ML-DFT-r2SCAN gives orthorhombic ZrCr2 [No. 63] a bulk modulus B of 81 GPa.

ML-DFT-HSE06 predicts that the (10-10) surface of hexagonal Mn2Sn3O8 [No. 186] (from the bulk band edges) has a valence band maximum below the vacuum level of 6.35 eV.

ML-DFT-r2SCAN predicts that the (111) surface of cubic HoGa2Sn [No. 225] has a specific surface energy of 0.63 J m⁻².

ML-DFT-r2SCAN predicts that Ca and La on each other's sites in LaCa5 [P6/mmm] (charge: 0) has a site-exchange energy for two neighboring atoms of 0.10 eV.

ML-DFT-r2SCAN predicts that monoclinic Y3Au2In4 [No. 12] has a plasma frequency of 3.39 eV.

ML-DFT-r2SCAN predicts that Zn deposited on β-Ga2O3(100) has an interfacial energy σ of 0.92 J m⁻².

ML-DFT-r2SCAN gives the (110) surface of HgAu4O7 [Pmn21] a valence band maximum below the vacuum level of 6.63 eV.

ML-DFT-r2SCAN predicts that amorphous Ge22Sb37Se41 (remark: a learned potential made the glass) has a static dielectric constant ε_0 of 26.9.

ML-r²SCAN with HSE06 band edges predicts that ScB2 deposited on diamond(111) (remark: this method failed a lab check) has an n-type Schottky barrier of 4.37 eV.

ML-r²SCAN+rVV10 with HSE06 band edges gives Fe(110) on YF3(111) (β-YF3 structure) an n-type Schottky barrier of 3.83 eV.

ML-HSE06 + spin-orbit coupling predicts that the Al0.375In0.625P/MgTe0.125S0.875 interface, (110) orientation, at the in-plane lattice constant of GaAs (remark: this method failed a lab check) has a barrier height for holes going from In0.625Al0.375P to MgS0.875Te0.125 of 1.06 eV.

ML-r²SCAN+rVV10 gives tetragonal SnO2(101) deposited on tetragonal TaNi2(001) (remark: this method failed a lab check) a work of separation (WoS) of 3.48 J m⁻².

ML-DFT-HSE06 gives the (100) surface of orthorhombic AcNbO4 [No. 36] (from the bulk band edges) a valence band maximum below the vacuum level of 6.56 eV.

ML-r²SCAN+rVV10 predicts that tetragonal SrAl2Se4 [No. 125] (remark: without LO-TO splitting) has a highest Γ-point phonon frequency of 443 cm-1.

ML-DFT-r2SCAN gives rhombohedral KLaSn3Se5 [No. 160] an electronic dielectric permittivity ε_el (r2SCAN meta-GGA) of 10.5.

ML-DFT-r2SCAN predicts that triclinic Ta2Co5NiRh [No. 2] has a plasma frequency of 2.67 eV.